This document contains no calculations or measurements, only machine-learned estimates of what each named method would give. Some random noise has been added.

Applied to the nearest-neighbour pair of a single Mn interstitial and one Au atom in an interstitial position in SiGe, surrogate HSE06 gives the neutral binding energy (referenced to the two isolated neutral defects, positive if pairing is favoured) as 1.0 eV.
The short answer is that the surrogate HSE06 pair dissociation energy (energy needed to split the neutral pair into isolated neutral defects) for the nearest-neighbour configuration of interstitial Li and an extra vanadium atom between lattice sites in Ge (Fd-3m) is 0.87 eV.
Surrogate HSE06 binding energy of the added interstitial for interstitial O trapped by a dopant-vacancy complex of composition In4V in silicon (remark: all defects neutral): 0.8 eV.
Modelling Y on the Ge sublattice and the Ta_Si substitutional defect on neighbouring sites in SiGe, ordered as zinc blende (the real alloy is random) with surrogate HSE06, one finds that the association energy (energy released on pairing, with all species neutral) is 3.22 eV.
The entry for the dopant-decorated vacancy As2SbV in silicon records the surrogate HSE06 full dissociation energy (cost of separating the cluster into a vacancy and individual dopants, all neutral) as 5.17 eV.
Within surrogate HSE06, the neutral-state binding energy for interstitial Cu and one Mo atom in place of a host Ge atom side by side in Ge (Fd-3m) comes to 2.1 eV.
Evaluating the neutral binding energy (referenced to the two isolated neutral defects, positive if pairing is favoured) for the nearest-neighbour configuration of Cu occupying one Si site and Ga at a site normally held by Ge in SiGe, ordered as zinc blende (the real alloy is random) with surrogate HSE06 gives 0.06 eV.
For the dopant-decorated vacancy ZnN3V in Ge, the total neutral-cluster binding energy at the surrogate HSE06 level of theory is about 6.18 eV.
According to surrogate HSE06, the incremental binding energy (separate cluster and interstitial minus the combined complex, all neutral) for Si (Fd-3m) containing the Pd_i defect attached to the vacancy-dopant cluster Mg4V equals 2.64 eV.
We consider Li substituting for Ge immediately neighbouring one B atom in an interstitial position in SiGe (F-43m), for which the surrogate HSE06 neutral-state binding energy is 5.15 eV.
If surrogate HSE06 is used for the nearest-neighbour configuration of a single Pt atom replacing Si and a single Al interstitial in Si, the resulting defect-pair binding energy (all species neutral, positive for attraction) is 2.4 eV.
For the defect-defect binding energy for Si containing one Sb atom in place of a host Si atom and the Cl_i defect as nearest neighbours (remark: all defects neutral), the surrogate HSE06 value is about 1.0 eV.
The surrogate HSE06 value of the interstitial trapping energy (energy before capture minus energy after, neutral charge states throughout) for a cluster of three C substituted next to a vacancy in Ge (Fd-3m) after capturing the Zn_i defect is about 4.6 eV.
The surrogate HSE06 neutral-pair binding energy for a single Na interstitial next to a single Cu atom replacing Si in Si is 1.6 eV.
At the surrogate HSE06 level, the cluster binding energy (isolated neutral vacancy and dopants minus the neutral cluster) for a complex of one vacancy and two Zn and two Se on adjoining lattice sites in silicon is about 9.16 eV.
For the H-on-Si substitution and the Co_i defect side by side in SiGe (F-43m), the surrogate HSE06 neutral binding energy (referenced to the two isolated neutral defects, positive if pairing is favoured) is 2.7 eV.
